Surrogate-model predictions

With surrogate HSE06 hybrid DFT, we obtain for C on Al's site next to Sn on Al's site in wurtzite AlN (P63mc) (remark: shallow levels aren't counted) an ε(0/-2) − E<sub>v</sub> of 4.33 eV. With ML-estimated HSE06 hybrid DFT, we obtain for the La-Ag pair (La<sub>Mg</sub>–Ag<sub>Mg</sub>) in magnesia (Fm-3m) (remark: shallow levels aren't counted) an ε(+1/0) − E<sub>v</sub> of 1.91 eV. Calculations on F on O's site next to W on Zr's site in monoclinic ZrO2 (P21/c) with estimated HSE06 hybrid DFT (remark: shallow levels aren't counted) yield an ε(+1/0) − E<sub>v</sub> of 4.5 eV. With surrogate HSE06 hybrid DFT, we obtain for the vacancy-S pair (V<sub>Ga</sub>–S<sub>N</sub>) in hexagonal gallium(III) nitride (remark: shallow levels aren't counted) an ε(-1/-2) − E<sub>v</sub> of 1.89 eV. With ML-estimated HSE06 hybrid DFT, we obtain for Zn on Si's site next to a vacancy of O in Si2N2O (Cmc21) (remark: shallow levels aren't counted) an ε(-1/-2) − E<sub>v</sub> of 3.45 eV. Calculations on Ge on Si's site next to Na on Si's site in alpha-quartz SiO2 (P3221) with ML-HSE06 hybrid DFT (remark: shallow levels aren't counted) yield an ε(-1/-2) − E<sub>v</sub> of 3.43 eV. Calculations on the Ta-Au pair (Ta<sub>Si</sub>–Au<sub>Si</sub>) in diamond cubic silicon with estimated HSE06 hybrid DFT (remark: shallow levels aren't counted) yield an ε(0/-1) − E<sub>v</sub> of 0.75 eV. Calculations on S on Si's site next to Ti on C's site in 4H-SiC (P63mc) with estimated HSE06 hybrid DFT (remark: shallow levels aren't counted) yield an ε(0/-1) − E<sub>v</sub> of 2.87 eV. With estimated HSE06 hybrid DFT, we obtain for the Sn-Re pair (Sn<sub>Hf</sub>–Re<sub>Si</sub>) in hafnon (hafnium orthosilicate) (remark: shallow levels aren't counted) an ε(-1/-2) − E<sub>v</sub> of 5.13 eV. Calculations on the Se-N pair (Se<sub>O</sub>–N<sub>O</sub>) in monoclinic gallium(III) oxide with ML-estimated HSE06 hybrid DFT (remark: shallow levels aren't counted) yield an ε(+1/-1) − E<sub>v</sub> of 2.54 eV. Calculations on Fe on Al's site next to Te on O's site in α-Al2O3 (R-3c) with ML-predicted HSE06 hybrid DFT (remark: shallow levels aren't counted) yield an ε(+3/+2) − E<sub>v</sub> of 0.95 eV. With ML-HSE06 hybrid DFT, we obtain for the vacancy-In pair (V<sub>Hf</sub>–In<sub>Hf</sub>) in monoclinic hafnia (P2<sub>1</sub>/c) (remark: shallow levels aren't counted) an ε(-3/-5) − E<sub>v</sub> of 2.44 eV. With ML-predicted HSE06 hybrid DFT, we obtain for Ag on Zn's site next to Cu on Zn's site in wurtzite ZnO (P63mc) (remark: shallow levels aren't counted) an ε(+1/0) − E<sub>v</sub> of 0.27 eV. With ML-predicted HSE06 hybrid DFT, we obtain for the Re-Re pair (Re<sub>Zn</sub>–Re<sub>In</sub>) in IGZO (P2/m) (an ordered alloy) (remark: shallow levels aren't counted) an ε(+7/+6) − E<sub>v</sub> of 0.73 eV. With surrogate HSE06 hybrid DFT, we obtain for Be on La's site next to Ca on La's site in rhombohedral LaAlO3 (R-3c) (remark: shallow levels aren't counted) an ε(0/-1) − E<sub>v</sub> of 0.77 eV. With estimated HSE06 hybrid DFT, we obtain for Hf on Ge's site next to La on Ge's site in α-quartz GeO2 (P3121) (remark: shallow levels aren't counted) an ε(+1/0) − E<sub>v</sub> of 1.49 eV. Calculations on the Sc-Nb pair (Sc<sub>In</sub>–Nb<sub>In</sub>) in zinc-blende indium(III) phosphide with ML-predicted HSE06 hybrid DFT (remark: shallow levels aren't counted) yield an ε(+1/0) − E<sub>v</sub> of 1.02 eV. With ML-HSE06 hybrid DFT, we obtain for F on S's site next to Mg on Mo's site in 2H-MoS2 (P63/mmc) (remark: shallow levels aren't counted) an ε(0/-1) − E<sub>v</sub> of 0.21 eV. With estimated HSE06 hybrid DFT, we obtain for the K-Al pair (K<sub>i</sub>–Al<sub>C</sub>) in carbon (Fd-3m) (remark: shallow levels aren't counted) an ε(+1/0) − E<sub>v</sub> of 0.48 eV. With estimated HSE06 hybrid DFT, we obtain for the Ta-Si pair (Ta<sub>Ga</sub>–Si<sub>Ga</sub>) in zinc-blende gallium(III) arsenide (F-43m) (remark: shallow levels aren't counted) an ε(+3/+2) − E<sub>v</sub> of 0.31 eV. With ML-estimated HSE06 hybrid DFT, we obtain for F on O's site next to K on Y's site in cubic Y2O3 (Ia-3) (remark: shallow levels aren't counted) an ε(+2/+1) − E<sub>v</sub> of 0.21 eV. Calculations on K on W's site next to interstitial Cu in 2H-WS2 (P63/mmc) with ML-predicted HSE06 hybrid DFT (remark: shallow levels aren't counted) yield an ε(0/-1) − E<sub>v</sub> of 0.42 eV. With ML-predicted HSE06 hybrid DFT, we obtain for the Ni-Cd pair (Ni<sub>Zr</sub>–Cd<sub>Zr</sub>) in zircon (ZrSiO<sub>4</sub>) (remark: shallow levels aren't counted) an ε(-3/-4) − E<sub>v</sub> of 2.64 eV. With surrogate HSE06 hybrid DFT, we obtain for the W-Sn pair (W<sub>B</sub>–Sn<sub>B</sub>) in hexagonal boron nitride (remark: shallow levels aren't counted) an ε(+2/+1) − E<sub>v</sub> of 2.28 eV. Calculations on the vacancy-Sr pair (V<sub>As</sub>–Sr<sub>B</sub>) in cubic boron arsenide (F-43m) with ML-HSE06 hybrid DFT (remark: shallow levels aren't counted) yield an ε(0/-1) − E<sub>v</sub> of 1.21 eV. Calculations on the Li-Be pair (Li<sub>Si</sub>–Be<sub>Si</sub>) in beta-silicon nitride with ML-predicted HSE06 hybrid DFT (remark: shallow levels aren't counted) yield an ε(+1/0) − E<sub>v</sub> of 0.35 eV. Calculations on the vacancy-S pair (V<sub>In</sub>–S<sub>O</sub>) in bixbyite indium(III) oxide (Ia-3) with estimated HSE06 hybrid DFT (remark: shallow levels aren't counted) yield an ε(+2/+1) − E<sub>v</sub> of 1.9 eV. Calculations on Br on F's site next to Sb on Ca's site in CaF2 (Fm-3m) with ML-predicted HSE06 hybrid DFT (remark: shallow levels aren't counted) yield an ε(-2/-3) − E<sub>v</sub> of 8.66 eV. Calculations on the Se-B pair (Se<sub>O</sub>–B<sub>Hf</sub>) in HZO (Pc) (an ordered alloy) with surrogate HSE06 hybrid DFT (remark: shallow levels aren't counted) yield an ε(+5/+3) − E<sub>v</sub> of 1.36 eV. With ML-HSE06 hybrid DFT, we obtain for the C-B pair (C<sub>i</sub>–B<sub>Ce</sub>) in ceria (cerium dioxide) (Fm-3m) (remark: shallow levels aren't counted) an ε(-2/-3) − E<sub>v</sub> of 3.43 eV. Calculations on the Cl-Sn pair (Cl<sub>i</sub>–Sn<sub>Ti</sub>) in rutile titania with ML-HSE06 hybrid DFT (remark: shallow levels aren't counted) yield an ε(+1/0) − E<sub>v</sub> of 2.07 eV. With surrogate HSE06 hybrid DFT, we obtain for the Sn-Cl pair (Sn<sub>Zn</sub>–Cl<sub>Te</sub>) in zinc telluride (F-43m) (remark: shallow levels aren't counted) an ε(+3/+1) − E<sub>v</sub> of 0.33 eV.